| Crystal | Space group | System | Method | Remark | Result |
|---|---|---|---|---|---|
| TlBa2NbO6 | I4/m | (100) surface | ML-r²SCAN | - | ionization energy 5.92 eV |
| Lu(H₂AsO₄)₃ | R3c, No. 161 | - | ML-r²SCAN | - | static dielectric constant 6.06 |
| Ca₃MoO₅ | C2/m, No. 12 | (30-1) surface plane, from the bulk band edges | ML-HSE | - | ionization energy 3.41 eV |
| RhAuSn3 | R3m | - | ML-r²SCAN | - | formation energy -0.25 eV per atom |
| NbRhAs | Pnma | - | ML-r²SCAN, quasi-harmonic to first order | - | mean linear thermal expansion at 300 K by r2SCAN 8.9 10⁻⁶/K |
| trigonal Ti₂O (0001)/rhombohedral Ga₂O₃ (10-11) | - | - | ML-r²SCAN+rVV10 with HSE06 band edges | this method failed a lab check | electron barrier 0.14 eV |
| non-crystalline Si₀.₉₂Al₀.₀₈OxNy (N/(N+O) = 0.19) | - | - | ML-r²SCAN | a learned potential made the glass | formation energy -2.49 eV/atom |
| tetragonal HfSiS (001) on hexagonal NiAs (10-10) | - | - | ML-r²SCAN+rVV10 | this method failed a lab check | work of separation 0.41 J/m² |
| NaNpSe2 | R-3m | - | ML-r²SCAN+rVV10 | - | estimated band gap 0.67 eV |
| Ba₃(AsO₄)₂ | R-3m, No. 166 | Se dopant on an As site | ML-HSE | further charges may be stable | transition level above valence band (+1/0) 4.22 eV |
| CuTc₂O₈ | C2/m, No. 12 | - | ML-r²SCAN+U+rVV10 | - | hole mass 6.4 m_e |
| Mn₃(BO₃)(PO₄) | Cm, No. 8 | - | ML-r²SCAN | without LO-TO splitting | highest zone-center phonon 1323 cm⁻¹ |
| Y3BeInS7 | P63 | Co on In's site, in the growth that favours it most | ML-r²SCAN with HSE06 band edges | further charges may be stable | formation energy with Fermi level in mid gap 0.55 eV |
| hexagonal Ti (0001)/β-ZrMo₂O₈ (20-1) | - | - | ML-r²SCAN+rVV10 with HSE06 band edges | this method failed a lab check | electron barrier 0.38 eV |
| amorphous As78Al22 oxide | - | - | an ML model of a learned potential | - | density 3.32 g/cm³ |
| SrCa2B18Rh36 | P2/m | - | ML-r²SCAN | - | formation energy -0.43 eV per atom |
| CH3O3PPb | R-3 | (0001) surface | ML-r²SCAN | - | ionization energy 5.85 eV |
| monolayer ZrS2 on HfTe2 | - | - | ML-r²SCAN+rVV10 | - | unrelaxed work of separation 0.23 J/m² |
| 1L-α-In₂Se₃ (octahedral In down) on a VS₂ electrode | - | - | ML-r²SCAN+rVV10 with HSE06 band edges | this method failed a lab check | electron barrier 0.24 eV |
| MgOs₃B₄ | Cmcm, No. 63 | - | ML-r²SCAN | - | plasma frequency 3.43 eV |
| HfCuAl | Amm2, No. 38 | - | ML-r²SCAN | - | shear modulus 88 GPa |
| Ir₂P/InAlAs₂ (001) stack | - | - | ML-r²SCAN with HSE06 band edges | this method failed a lab check | electron barrier 0.57 eV |
| CsSnSe₂ | C2/m, No. 12 | - | ML-r²SCAN+rVV10 | - | hole mass 1.35 m_e |
| CsSb(AsO4)2 | P-3 | - | ML-r²SCAN | - | static dielectric constant 7.1 |